Surrogate-model predictions

Q: What does surrogate HSE06 give for the O interstitial directly beside a single P atom replacing O in polar orthorhombic HfO2 (remark: shallow levels aren't counted)?
A: The ε(-1/-3) above the valence band maximum is 3.39 eV.